Estimated by a model fitted to DFT

With surrogate r2SCAN+rVV10, we obtain for Pna21 BiInO3(110) with a P4/mmm TiAlN2(001) [rock salt (100)] overlayer (remark: this method failed a lab check: work of separation) an interface separation energy of 1.67 J m⁻².